# Approximate values from a learned model for materials that may not exist (not first-principles results)

Task: estimate the ML-r2SCAN meta-GGA result for amorphous SiO2/HfO2 with an oxide layer of 75% Al and 25% Y (remark: a learned potential made the glass; this method failed a lab check; the HfO2 is largely crystalline).
Answer: ΔVt -0.021 V

Q: What does ML-r2SCAN meta-GGA give for a-SiO$_{2}$/a-HfO$_{2}$ (Gd oxide layer, 10.9×10¹⁴ cations cm⁻²) (remark: a learned potential made the glass; this method failed a lab check; the HfO2 is largely crystalline)?
A: The ΔVt is -0.446 V.